crystal & space group & case & functional & remark & result \\
\hline
TiGa3Pt7S21 & Pmmm & - & ML-DFT-r2SCAN & - & intrinsic resistivity at 300 K 99 μΩ-cm \\
CuAu(101)/MgCO3(10−14) interface & - & - & ML-r²SCAN+rVV10 & this method failed a lab check & work of separation W_sep 0.48 J/m2 \\
Sr0.5Ca0.5SnO3/PbTiO3 on KTaO3(001) & - & - & an ML model of a dielectric-dependent hybrid with spin–orbit coupling & this method failed a lab check & conduction band offset E_c(PbTiO3) − E_c(Sr0.5Ca0.5SnO3) -0.49 eV \\
Ba3NaTi13Mn2Sb4 & No. 119 & - & ML-DFT-r2SCAN & - & predicted E_g 0.00 eV \\
TiZn2Sb2O7 & No. 5 & T = 300 K & ML-r²SCAN+rVV10 & - & lattice thermal conductivity without isotope scattering 2.48 W/(m·K) \\
amorphous SiO2/HfO2 with an oxide layer of Ag & - & - & ML-DFT-r2SCAN & a learned potential made the glass; this method failed a lab check; the HfO2 is largely crystalline & threshold-voltage change (ΔV_TH) -0.945 V \\
melt-quenched amorphous (Ta2O5)0.301(TiO2)0.496(Nb2O5)0.203 & - & - & ML-r²SCAN+rVV10 & a learned potential made the glass & energy of formation from the elements -3.05 eV/atom \\
Ti2N/H-terminated diamond(111) contact & - & - & ML-DFT-r2SCAN & - & γ_int 1.35 J/m2 \\
La2PtFeAu & No. 11 & - & ML-DFT-r2SCAN & - & plasma energy 2.20 eV \\
In0.6875Ga0.3125As0.6875Sb0.3125/Hg0.3125Zn0.125Cd0.375Mg0.1875Se interface, strained to In0.625Ga0.375As0.5625Sb0.4375 (001) & - & - & ML-HSE06 with spin–orbit coupling & this method failed a lab check & conduction band offset E_c(Hg0.3125Zn0.125Cd0.375Mg0.1875Se) − E_c(In0.6875Ga0.3125As0.6875Sb0.3125) 0.04 eV \\
ZrSiSe contact to 1L-HfS2 & - & - & ML-r²SCAN+rVV10 with HSE06 band edges & this method failed a lab check & n-type SBH 0.29 eV \\
B2 HoMg(110) on marcasite-type CuSe2(101) & - & - & ML-r²SCAN+rVV10 & this method failed a lab check & work of separation W_sep 3.82 J/m2 \\
Hg0.6875Zn0.3125Se0.0625Te0.9375/CdSe1−xTex (x = 0.8125) interface, strained to CdTe (110) & - & - & ML-HSE06 with spin–orbit coupling & this method failed a lab check & conduction band offset E_c(CdSe0.1875Te0.8125) − E_c(Hg0.6875Zn0.3125Se0.0625Te0.9375) 0.64 eV \\
SrNi2SiP & No. 129 & (112) slab & ML-RPBE & - & S adsorption energy (RPBE) -1.57 eV \\
MgInAsTe & Pca21 & - & ML-DFT-r2SCAN & - & high-frequency dielectric constant ε_∞ (r2SCAN) 7.58 \\
GeY2Se4 & No. 166 & (10-17) slab, from the bulk band edges & ML-r²SCAN+rVV10 & - & IP 5.35 eV \\
amorphous Y62Si38 oxynitride with 13% N & - & - & ML-r²SCAN+rVV10 & a learned potential made the glass & gravimetric density 4.34 g/cm^3 \\
ErSb/AlGaN2(10-10) contact & - & - & ML-DFT-r2SCAN & - & γ_int 0.80 J/m2 \\
NiV2F12 & No. 4 & - & ML-r²SCAN+U+rVV10 & - & bulk modulus B 25.9 GPa \\
Ca5NbN5 & No. 57 & - & ML-r²SCANh & - & ε(0) 14.9 \\
cubic LaRh2(110)/trigonal Ag2BaS2(0001) & - & - & ML-r²SCAN+rVV10 with HSE06 band edges & this method failed a lab check & n-type SBH 0.14 eV \\
V5B3O16 & No. 7 & - & ML-r²SCAN+U and HSE06 & - & ε(0) 12.1 \\
melt-quenched amorphous (Ta2O5)0.309(PbO)0.529(Ga2O3)0.162 & - & - & ML-r²SCAN with HSE06's shift & a learned potential made the glass; this method failed a lab check & predicted Tauc-plot optical bandgap 4.04 eV \\
C2O3 & No. 2 & - & ML-DFT-HSE06 & - & predicted E_g 4.81 eV \\
In4SbAsP2 & No. 20 & - & ML-evGW0 & - & predicted E_g 0.75 eV \\
Ta3ZnRuRh & No. 107 & - & ML-DFT-r2SCAN & - & plasma energy 3.38 eV \\
Ti(11-20) contact to 1L-HfS2 & - & - & ML-r²SCAN+rVV10 & - & rigid work of separation 3.75 J/m2 \\
GaAs1−xSbx (x = 0.125)/GaSb interface, strained to ZnTe (001) & - & - & ML-HSE06 with spin–orbit coupling & this method failed a lab check & conduction band offset E_c(GaSb) − E_c(GaAs0.875Sb0.125) 0.72 eV \\
bilayer TiGeSe & - & - & ML-r²SCAN+rVV10 & this method failed a lab check & ideal work of separation 0.465 J/m2 \\
amorphous Si77Al23 oxynitride with 53% N & - & - & ML-DFT-r2SCAN & a learned potential made the glass & dielectric constant κ (static) 7.32 \\
Sr2MgAlN3 & No. 8 & - & ML-DFT-r2SCAN & - & m_e* 0.37 mₑ \\
RaAsSe2F & No. 2 & - & ML-r²SCAN+rVV10 & - & m_e* 0.86 mₑ \\